Machine-learning estimates, not calculations

compound, space group, system, functional, migration barrier [eV]
polar orthorhombic hafnia, Pca2_1, "Sc(i) diffusion, q = +1", ML-predicted HSE06, 2.34
zincblende cadmium telluride, F-43m, "migration of the N(Te)–Va(Te) pair, q = 0", estimated r2SCAN, 1.76
garnet Y3Al5O12, Ia-3d, "Br(i) diffusion, q = +1", estimated HSE06, 1.13
ordered ferroelectric HZO, Pc, "Cu(i) diffusion, q = +1", estimated r2SCAN, 1.14
β-silicon nitride, P6_3/m, "Ti(i) diffusion, q = +3", estimated HSE06, 0.77
hexagonal lanthana, P-3m1, "Pd(i) diffusion, q = +3", ML-estimated HSE06, 1.58
wurtzite beryllia, P6_3mc, "Bi(i) diffusion, q = +1", estimated r2SCAN, 1.36
zincblende zinc(II) selenide, F-43m, "Cr(i) diffusion, q = +1", ML-estimated HSE06, 0.43
cuprite copper(I) oxide, Pn-3m, "Re(i) diffusion, q = +3", estimated r2SCAN, 1.37
zincblende boron nitride, F-43m, "Be(i) diffusion, q = +2", estimated r2SCAN, 1.46
anatase titania, I4_1/amd, "Y(i) diffusion, q = +3", surrogate r2SCAN, 1.21
bixbyite indium(III) oxide, Ia-3, "Ta(i) diffusion, q = +2", ML-r2SCAN, 1.72